A fitted model's guesses for possibly hypothetical materials.

With ML-r2SCAN+rVV10, we obtain for Cu3Au(111) on Ti-ended Ti5Si3(0001) (Mn5Si3 structure) (remark: this method failed a lab check) a work of separation of 3.11 J/m².
With ML-r2SCAN+rVV10, we obtain for the N-terminated Ti3AlN(001)–Nb(110) interface (remark: this method failed a lab check) a work of separation of 3.50 J/m².
With ML-r2SCAN+rVV10, we obtain for the B-terminated TaB2(0001)–TiN(001) interface (remark: this method failed a lab check) a work of separation of 2.05 J/m².
With ML-r2SCAN+rVV10, we obtain for Au(001) on Nb2O5(111) (B-type pentoxide structure) (remark: this method failed a lab check) a work of separation of 0.61 J/m².
Calculations on the Ta2B(101)–Ca(111) interface with ML-r2SCAN+rVV10 (remark: this method failed a lab check) yield a work of separation of 2.28 J/m².
Calculations on the MoC(10−10)–Ag(111) interface with ML-r2SCAN+rVV10 (remark: this method failed a lab check) yield a work of separation of 2.39 J/m².
Calculations on the Al-terminated Ta2AlC(0001)–CuPd(110) interface with ML-r2SCAN+rVV10 (remark: this method failed a lab check) yield a work of separation of 4.13 J/m².
Calculations on the TaSi2(10−11)–W(110) interface with ML-r2SCAN+rVV10 (remark: this method failed a lab check) yield a work of separation of 4.46 J/m².
With ML-r2SCAN+rVV10, we obtain for the VC(110)–Cu(001) interface (remark: this method failed a lab check) a work of separation of 3.65 J/m².
Calculations on the ZrC(001)–Co(0001) interface with ML-r2SCAN+rVV10 (remark: this method failed a lab check) yield a work of separation of 2.95 J/m².
With ML-r2SCAN+rVV10, we obtain for the Si2N2O(010)–NiAl(110) interface (remark: this method failed a lab check) a work of separation of 1.91 J/m².
With ML-r2SCAN+rVV10, we obtain for the Mo-terminated MoC(0001)–Ir(111) interface (remark: this method failed a lab check) a work of separation of 5.89 J/m².
Calculations on the WSi2(001)–Fe(110) interface with ML-r2SCAN+rVV10 (remark: this method failed a lab check) yield a work of separation of 4.29 J/m².
Calculations on the B-terminated Mo2B(001)–Ti(0001) interface with ML-r2SCAN+rVV10 (remark: this method failed a lab check) yield a work of separation of 5.51 J/m².
With ML-r2SCAN+rVV10, we obtain for the Sc2O3(110)–Sb(0001) interface (remark: this method failed a lab check) a work of separation of 0.42 J/m².
Calculations on the NaF(110)–Re(0001) interface with ML-r2SCAN+rVV10 (remark: this method failed a lab check) yield a work of separation of 0.63 J/m².